Values estimated by a neural network (not simulated directly)

With ML-r²SCAN, we obtain for CrSr3N4 (space group No. 62) a mass density of 4.7 g cm⁻³.

With ML-HSE06, we obtain for SnTb2CaGeTe6 (space group No. 2) (remark: 4f levels left out) an estimated band-gap energy (incl. SOC) of 1.2 eV.